Mg4RhNi2Ga intermetallic in R-3m, no. 166 was studied in ML-r²SCAN, where its cohesive energy (E_coh) equals 3.33 eV atom⁻¹. Within ML-r²SCAN, Nb7Pt22Zn7 intermetallic in C2/m, no. 12 is found to have a cohesive energy (E_coh) of 5.64 eV atom⁻¹. Within ML-r²SCAN, CoAgBi3Ir2O11 in R-3m is found to have a cohesive energy (E_coh) of 4.29 eV atom⁻¹. Within ML-r²SCAN, Ti2Co3RhIn2 intermetallic in Pn-3m, no. 224 is found to have a cohesive energy (E_coh) of 4.58 eV atom⁻¹. Within ML-r²SCAN+rVV10, RbK2AlSb2 in Ibam is found to have a cohesive energy (E_coh) of 2.55 eV atom⁻¹. scandium titanium silver carbide (Sc2TiAgC) in P4/mmm, no. 123 was studied in ML-r²SCAN, where its cohesive energy (E_coh) equals 5.17 eV atom⁻¹. LaMg3Pd in P21/m was studied in ML-r²SCAN, where its cohesive energy (E_coh) equals 3.03 eV atom⁻¹. Within ML-r²SCAN, VAl4 intermetallic in P21/m, no. 11 is found to have a cohesive energy (E_coh) of 3.97 eV atom⁻¹. Within ML-r²SCAN+rVV10, ScNi3Se5 in C2/m is found to have a cohesive energy (E_coh) of 4.31 eV atom⁻¹. rhodium palladium zinc germanide (RhPdZnGe) in Fm-3m, no. 225 was studied in ML-r²SCAN, where its cohesive energy (E_coh) equals 4.11 eV atom⁻¹. V12CoZn3 intermetallic in P4/mmm, no. 123 was studied in ML-r²SCAN, where its cohesive energy (E_coh) equals 4.10 eV atom⁻¹. Within ML-r²SCAN, CuSn(BO3)2 in P-1 is found to have a cohesive energy (E_coh) of 5.65 eV atom⁻¹. Zr12Zn9Cu2Pt intermetallic in P-6m2, no. 187 was studied in ML-r²SCAN, where its cohesive energy (E_coh) equals 4.26 eV atom⁻¹. Within ML-r²SCAN+rVV10, Cs3Tl3Bi2 intermetallic in Cmcm, no. 63 is found to have a cohesive energy (E_coh) of 2.18 eV atom⁻¹. SrB2F8 in Fddd, no. 70 was studied in ML-r²SCAN, where its cohesive energy (E_coh) equals 5.41 eV atom⁻¹. Within ML-r²SCAN+rVV10, ScTi4P5 in C2/c is found to have a cohesive energy (E_coh) of 5.57 eV atom⁻¹.